Estimated by a model fitted to DFT

{"formula": "cubic RbCl(100)/tetragonal AgLaOS(001)", "xc": "estimated r2SCAN+rVV10", "work of separation W_sep [J/m2]": 0.59}
{"formula": "orthorhombic Nb3B4(001)/cubic RbCl(100)", "xc": "estimated r2SCAN+rVV10", "remark": "this method failed a lab check: work of separation", "work of separation W_sep [J/m2]": 0.45}
{"formula": "P6/mmm YB2(11-20) on Fm-3m Au(100)", "xc": "estimated r2SCAN+rVV10", "work of separation W_sep [J/m2]": 2.86}
{"formula": "tetragonal ZnGeP2(100)/tetragonal Ga2AsP(001) [zincblende (100)]", "xc": "estimated r2SCAN+rVV10", "work of separation W_sep [J/m2]": 2.66}